Calculated results with some random noise added

Calculations on Al interstitial in the +3 charge state in C in Fd-3m (diamond-cubic) with approximate HSE06 yield an energy barrier for diffusion (excluding formation) (in all three dimensions) of 2.04 eV. Calculations on an extra, interstitial N atom beside Sn at a Hf site in monoclinic HfO2 with approximate HSE06 (remark: N_i can rearrange into a lower defect) yield a stabilization energy of the pair in Sn_Hf(0) + N_i(+3) → Sn_Hf–N_i(+3) of 0.32 eV. With approximate HSE06, we obtain for N at a C site next to S at a C site in 4H-SiC in P63mc a binding energy (positive if they attract) (N_C(+1) + S_C(0) + e⁻ → N_C–S_C(0)) of 0.41 eV. With approximate HSE06, we obtain for Al on Ga's site next to Ca on Ga's site in β-Ga2O3 a binding energy (positive if they attract) (Al_Ga(0) + Ca_Ga(0) → Al_Ga–Ca_Ga(0)) of -0.09 eV. Calculations on a complex of zinc at an indium site and a vacancy on the indium site in bixbyite In2O3 with approximate HSE06 (remark: Zn_In–v_In(-4) may not be converged) yield a depth of the -1/-4 level below the CBM of 0.21 eV. Calculations on a V_Zn vacancy beside fluorine substituting for oxygen in wurtzite ZnO with approximate HSE06 yield a pair binding energy for a Fermi level at the valence band's top of 0.73 eV. With approximate HSE06, we obtain for the 1NN complex of Li substituting for Zn with an empty Zn lattice site in InGaZnO4 in P2/m (an ordered alloy) (remark: the host may rearrange around Li_Zn–v_Zn(0); the host may rearrange around v_Zn(0)) a binding energy, neutral complex from neutral partners of 2.04 eV. Calculations on a single F interstitial in the first coordination shell of Ti at a site normally held by Zr in monoclinic ZrO2 with approximate HSE06 (remark: Ti_Zr–F_i(+1) can rearrange into a lower defect; Ti_Zr–F_i(+1) is lower with its parts further apart; the host may rearrange around Ti_Zr–F_i(+1); a lower state of Ti_Zr–F_i(+1) may be missing; Ti_Zr–F_i can rearrange into a lower defect; F_i(+1) can rearrange into a lower defect; F_i can rearrange into a lower defect) yield a binding energy (attraction positive) for Ti_Zr(0) + F_i(+1) → Ti_Zr–F_i(+1) of 0.23 eV. Calculations on C occupying one Si site immediately neighbouring the Ge monovacancy in zinc-blende SiGe (an ordered alloy) with approximate HSE06 (remark: C_Si–v_Ge(-2) can rearrange into a lower defect; C_Si(0) can rearrange into a lower defect; v_Ge(-2) can rearrange into a lower defect) yield a binding energy for C_Si(0) + v_Ge(-2) → C_Si–v_Ge(-2) of 0.16 eV. With approximate HSE06, we obtain for Sn(i) in the +4 charge state in YOF (rhombohedral) (remark: The r2SCAN search in the smaller supercell gave a path whose top lies 0.7 eV above this path's highest saddle in that same cell; In r2SCAN a form with the displaced host atom further from the guest, or the host further rearranged, lies up to 0.1 eV below the lowest compact form; In r2SCAN the search met a form with two or more host atoms on other elements' sites, 3.7 eV under the path's top; The r2SCAN search in 96 sites also met a path whose top is at only about 2.3 eV; The lowest form's or the saddle's largest moves, in the smaller cell and then in HSE06, add up to over 0.8 Å, so HSE06's value is less sure) a diffusion barrier (within the (0 0 1) plane) of 3 eV. Calculations on a single Ti atom replacing Hf directly beside Al at a site normally held by Hf in HfZrO4 in Pc (an ordered alloy) with approximate HSE06 (remark: Al_Hf–Ti_Hf can rearrange into a lower defect) yield a stabilization energy of the pair in Al_Hf(-1) + Ti_Hf(0) → Al_Hf–Ti_Hf(-1) of 0.12 eV. Calculations on the Ni interstitial [+2] in tetragonal SrTiO3 with approximate r2SCAN (remark: At the highest saddle the closed shell isn't the lowest electronic state; If the spin changes on the way, to 2 unpaired electrons, the barrier in r2SCAN could be as low as 1.77 eV; If the spin changes on the way, to 2 unpaired electrons, the barrier in HSE06 could be as low as 1.78 eV) yield a migration energy (in all three dimensions) of 2.74 eV. With approximate HSE06, we obtain for a single Fe atom replacing Ga next to substitutional Sn on the Ga site in wurtzite GaN in P63mc an energy released by the reaction Fe_Ga(0) + Sn_Ga(+1) → Fe_Ga–Sn_Ga(+1) of 0.03 eV. Calculations on Pt interstitial [+2] in bixbyite Sc2O3 with approximate HSE06 yield a migration energy (in all three dimensions) of 0.95 eV. Calculations on a complex of Al substituting for Ge and a V_O vacancy in α-quartz GeO2 in P3121 with approximate HSE06 yield a pair binding energy at total charge +1 of 1.64 eV. Calculations on Hf substituting for Al beside substitutional Ge on the Al sublattice in α-Al2O3 with approximate HSE06 yield a transition level for 0/-1 relative to the VBM of 6.68 eV. Calculations on a Zr_Si substitution next to a Na atom at an interstitial site in α-quartz SiO2 with approximate HSE06 yield a charge-neutral pair binding energy of 0.96 eV. With approximate HSE06, we obtain for F replacing an O atom paired with an In atom occupying a Sn site in rutile SnO2 a fixed-charge binding energy for F_O(+1) + In_Sn(0) → F_O–In_Sn(+1) of 0.28 eV. Calculations on a complex of B on the N site and C at a N site in h-BN in P63/mmc with approximate HSE06 yield a binding energy (positive if they attract) (B_N(-1) + C_N(-1) → B_N–C_N(-2)) of -1.61 eV. With approximate HSE06, we obtain for a complex of Si occupying one Al site and an empty N lattice site at nearest-neighbour separation in 2H-AlN a binding energy (positive if they attract) (between neutral defects) of 2.21 eV. With approximate HSE06, we obtain for silicon substituting for gallium paired with a vacancy on the arsenic site in zinc-blende GaAs (remark: Si_Ga–v_As(-1) can rearrange into a lower defect; Si_Ga–v_As(-2) can rearrange into a lower defect; Si_Ga–v_As can rearrange into a lower defect; at or just beyond a band edge in HSE06) a -1/-2 charge-state transition energy above the VBM of 1.77 eV. With approximate r2SCAN, we obtain for interstitially diffusing W carrying total charge +4 in anatase TiO2 a hopping barrier for long-range diffusion (in all three dimensions) of 3.19 eV. Calculations on F on O's site next to La on Hf's site in hafnon (HfSiO4) with approximate HSE06 (remark: the host may rearrange around F_O–La_Hf(-2); the host may rearrange around F_O(-1)) yield an energy gain upon F_O(-1) + La_Hf(-1) → F_O–La_Hf(-2) of 0.16 eV. With approximate HSE06, we obtain for Sn occupying one Si site and one Ni atom in an interstitial position side by side in silicon (remark: Sn_Si–Ni_i(0) is lower with its parts further apart) a ε(+1/0) above the valence band maximum of 0.46 eV.